Ti5Ge2As2 [Cmce] by ML-r²SCAN+rVV10 → magnetization M 0.000 μB/atom